Machine-learning estimates, not calculations

4H-SiC, +2 state of Hf on interstitial sites; estimated r2SCAN; migration barrier 2.42 eV
monoclinic HfO2, Ba on Hf's site next to Fe on Hf's site; ML-HSE06 (remark: shallow levels aren't counted); depth of the -1/-2 level below the CBM 3.71 eV